ML estimates (not simulated directly):

When the (100) surface of Mg24Ni7CoO32 (Pm-3m) is calculated with ML-r2SCAN+U+rVV10, the ionization potential (IP) is 4.56 eV.
When the (310) surface of ScO(OH) (I4/m) (from the bulk band edges) is calculated with ML-hybrid DFT (HSE06), the ionization potential (IP) is 7.24 eV.
We ran ML-r2SCAN+rVV10 on BaHgSnTe4 (P4/nbm) and found that its electron effective mass m* is 0.260 m_0.
We ran ML-r2SCAN+rVV10 with HSE06 band edges on BeS(110) contacted by Y3Ge5(010) (remark: this method failed a lab check) and found that its Schottky barrier Φn is 1.46 eV.
We ran ML-r2SCAN+rVV10 with HSE06 band edges on the ZrSiS–HfSe2 monolayer interface (remark: this method failed a lab check) and found that its Schottky barrier Φn is 0.28 eV.
When CaMnIrO6 (P312) (evaluated at temperature T = 300 K) is calculated with ML-DFT (r2SCAN), the phonon thermal conductivity of the isotopically pure crystal is 8.7 W/mK.
We ran ML-r2SCAN+rVV10 with HSE06 band edges on the In(101)–h-BN monolayer interface (remark: this method failed a lab check) and found that its Schottky barrier Φn is 2.52 eV.
We ran ML-DFT (r2SCAN) on VNb2B4 (001) (Immm) and found that its WF is 3.93 eV.